Estimated by a model fitted to DFT

crystal, method, remark, ideal work of separation [J m⁻²]
C2/m NbSb2(001) on Pnma Cs2S(001), ML-r2SCAN+rVV10, this method failed a lab check: work of separation, 0.67
Ni₃Se₂ (11-20) [R32]/Mo₂N (001) [I4₁/amd] junction, ML-r2SCAN+rVV10, -, 3.23
R-3m MgAl2Se4(0001) on Pmn21 Cu2MgSiSe4(010), ML-r2SCAN+rVV10, -, 0.25
CuAl (11-2) [C2/m]/Cu₂SnTe₃ (010) [Imm2] junction, ML-r2SCAN+rVV10, -, 1.38
CaZn₂P₂ (10-11) [P-3m1]/Si (100) [Fd-3m] junction, ML-r2SCAN+rVV10, -, 1.16
P63/mmc Ru(10-10) on Cmcm CaTi2O4(010), ML-r2SCAN+rVV10, -, 2.96
P-3m1 Ni2In3(10-10) on Cmc21 Al4CO4(110), ML-r2SCAN+rVV10, this method failed a lab check: work of separation, 0.7
BaF₂ (110) [Fm-3m]/Zn₂V₂O₇ (021) [C2/m] junction, ML-r2SCAN+rVV10, -, 0.18
C (111) [Fd-3m]/RbLuS₂ (10-14) [R-3m] junction, ML-r2SCAN+rVV10, -, 1.46
AlP (110) [F-43m]/CeO₂ (110) [Fm-3m] junction, ML-r2SCAN+rVV10, -, 2.04
Pm-3m FeCo(110) on P63/m Nb3Se4(11-20), ML-r2SCAN+rVV10, -, 1.77
MnPd (110) [P4/mmm]/Ta₄AlC₃ (0001) [P6₃/mmc] junction, ML-r2SCAN+rVV10, -, 4.09
Fm-3m Ir(111) on Pnnm Zr2Se(010), ML-r2SCAN+rVV10, -, 4.63
MoO₂ (10-1) [P2₁/c]/NiB (010) [Cmcm] junction, ML-r2SCAN+rVV10, -, 1.04
P6/mmm SrPd5(10-10) on P63/mmc WS2(0001), ML-r2SCAN+rVV10, this method failed a lab check: work of separation, 1.11
Pnma Pt3Ge2(001) on P4/mmm MnPt(110), ML-r2SCAN+rVV10, -, 2.72
Cu₂SnTe₃ (010) [Imm2]/IrO₂ (100) [P4₂/mnm] junction, ML-r2SCAN+rVV10, -, 1.35
CaTi₂O₄ (001) [Cmcm]/Mg₂V₂O₇ (001) [P-1] junction, ML-r2SCAN+rVV10, this method failed a lab check: work of separation, 2
Ti (0001) coating on SnO (001), ML-r2SCAN+rVV10, this method failed a lab check: a work of adhesion's change between two substrates, 1.49
Im-3m Ta(100) on I-4 BPO4(100), ML-r2SCAN+rVV10, this method failed a lab check: work of separation, 0.93
LaCuO₂ (01-12) [R-3m]/HfO₂ (111) [P2₁/c] junction, ML-r2SCAN+rVV10, -, 1.47
MoC (10-10) [P-6m2]/MoO₃ (100) [Pnma] junction, ML-r2SCAN+rVV10, this method failed a lab check: work of separation, 0.67
CaPtO₃ (110) [Cmcm]/Sr₂SnS₄ (010) [Ama2] junction, ML-r2SCAN+rVV10, -, 1.05
Be (0001) [P6₃/mmc]/SrSnO₃ (001) [Pnma] junction, ML-r2SCAN+rVV10, this method failed a lab check: work of separation, 2.49
Fm-3m ZrC(100) on R-3c MgCO3(10-14), ML-r2SCAN+rVV10, this method failed a lab check: work of separation, 0.53
NdPt₂ (111) [Fd-3m]/CaZn₂As₂ (0001) [P-3m1] junction, ML-r2SCAN+rVV10, this method failed a lab check: work of separation, 2
LiAlGe (110) [F-43m]/NaI (100) [Fm-3m] junction, ML-r2SCAN+rVV10, -, 0.27
NbBO₄ (110) [I4₁/amd]/GaN (10-10) [P6₃mc] junction, ML-r2SCAN+rVV10, -, 0.9
CuMnAs (100) [P4/nmm]/Mo₃B₂ (110) [P4/mbm] junction, ML-r2SCAN+rVV10, -, 3.66
P-6m2 WN(10-10) on Pm-3m BaMoO3(111), ML-r2SCAN+rVV10, -, 3.08
ZrB₁₂ (100) [Fm-3m]/NiSi₃P₄ (100) [I-42m] junction, ML-r2SCAN+rVV10, this method failed a lab check: work of separation, 2.42
BaAg₅ (11-21) [P6/mmm]/Ti₂C (111) [Fd-3m] junction, ML-r2SCAN+rVV10, -, 2.69